Ca2AgAu [Amm2] by ML-r²SCAN => plasma energy ħω_p 4.88 eV
Zr3Cd2N [P4132] by ML-r²SCAN => ρ(300 K) 118 micro-ohm cm
ScTa2Ru3 [P4/mmm] by ML-r²SCAN => plasma energy ħω_p 3.81 eV
ScAsS3 [Pnma], Mg_Sc center, under the most favorable growth conditions for the defect by ML-r2SCAN+rVV10 with HSE06 band edges (remark: further charges may be stable) => energy of defect formation with the Fermi level at the gap centre 0.64 eV
Rb3C [P63/mcm], neutral v_C center, C-rich conditions by ML-r2SCAN+rVV10 => defect formation energy 1.18 eV
Ba2Cd2P2O [C2/m] by ML-HSE06 => electronic dielectric constant 7.47
P-43m Cu3TaTe4(100) on Fm-3m RbI(110) by ML-r2SCAN+rVV10 with HSE06 band edges => band offset VBM(Cu3TaTe4) − VBM(RbI) 1.51 eV
1L platinum diselenide/HfSiS by ML-r2SCAN+rVV10 => unrelaxed work of adhesion 0.30 J/m2
Fm-3m Al(100) on Pm-3m NbRh3(110) by ML-r2SCAN+rVV10 (remark: this method failed a lab check) => work of separation W_sep 5.13 J/m2
MnCo2In4 [P4/mmm] by ML-r²SCAN => estimated electronic band gap 0.00 eV
LiMnSi2O6 [C2/c] by ML-HSE06 => electronic dielectric constant 3.23
amorphous Ge80W13Ga7 oxide by ML-r2SCAN with HSE06's shift (remark: a learned potential made the glass; this method failed a lab check) => estimated Tauc-plot optical bandgap 4.66 eV
1L h-BN/thallium(0001) by ML-r2SCAN+rVV10 => unrelaxed work of adhesion 0.28 J/m2
Ca4Au3Ge [Pmm2] by ML-r²SCAN => plasma energy ħω_p (r2SCAN) 3.40 eV
amorphous Al0.35Zr0.33B0.32O1.665 by ML-r2SCAN+rVV10 (remark: a learned potential made the glass) => Young modulus 113 GPa
indium monoselenide (0001) [P63/mmc] contacted by hexagonal ZrNi3(0001) by ML-r2SCAN+rVV10 with HSE06 band edges (remark: this method failed a lab check) => n-type Schottky barrier height 0.32 eV
NaLiTmCr2O7 [P21/c] by ML-HSE06 (remark: 4f levels left out) => estimated electronic band gap 2.38 eV
AgPt2S3 [P-3m1], Ag migration by the interstitial mechanism, charge: 1, path: the easiest by ML-HSE06 on a learned potential's paths => migration energy ΔEm 0.26 eV
In0.3125Ga0.6875As0.375Sb0.625/In0.125Al0.875As0.3125Sb0.6875 on InAs0.1875Sb0.8125(001) by ML-HSE06+SOC (remark: this method failed a lab check) => band offset VBM(In0.3125Ga0.6875As0.375Sb0.625) − VBM(In0.125Al0.875As0.3125Sb0.6875) 0.33 eV
amorphous GeAlOxNy (Ge:Al = 88:12, O:N = 38:62) by ML-r²SCAN (remark: a learned potential made the glass) => low-frequency dielectric constant 10.2
NdSbO4 (neodymium orthoantimonate) [P21/c], (11-1) facet by ML-r2SCAN+rVV10 (remark: 4f levels left out) => valence band maximum below the vacuum level 6.81 eV
Mg4RhAl [F-43m], Al and Rh on each other's sites, charge: 0 by ML-r²SCAN => ΔE for site exchange of a nearby atom pair 1.20 eV
Hf2GeTiO8 [I-4m2], Na_i center by an ML model of the study of a defect (r2SCAN, against HSE06's band edges) (remark: further charges may be stable) => defect formation enthalpy at mid-gap EF under the growth conditions most favourable to the defect 2.42 eV
Ba2PtWO6 [Fm-3m], (100) surface, from the bulk band edges by ML-r2SCAN+U => valence band maximum below the vacuum level 2.93 eV